Crystal, Symmetry, Functional, Surface energy [J/m²]
cubic SnFeScLi(110) surface, F-43m, ML-DFT-r2SCAN, 1.09
trigonal Ti20CoGe12Ru3(01-12) surface, P-3m1, ML-DFT-r2SCAN, 1.83